Estimates for ideal, clean interfaces

[ML-r²SCAN+rVV10] tetragonal NbP(001) deposited on hexagonal Nb2GaC(10-10): work of separation = 2.9 J/m²